formula & space group & case & functional & remark & result \\
\hline
tetragonal ordered ZnAl0.25In0.75 & P4/mmm, tetragonal & - & ML-DFT (r2SCAN) & - & estimated VBM–CBM gap 0.0 eV \\
Co2SnBrCl2F3 & P4mm & (100) surface, from the bulk band edges & ML-hybrid DFT (HSE06) & - & E_vac − E_VBM 6.9 eV \\
Ag (111) in contact with Mo-terminated A15-type Mo3Si (001) & - & - & ML-r²SCAN+rVV10 & this method failed a lab check & interfacial work of separation 2.5 J/m^2 \\
triclinic BiMg3V16O36 & P1, triclinic & (110)-oriented surface & ML-r²SCAN+U & - & E_vac − E_VBM 5.4 eV \\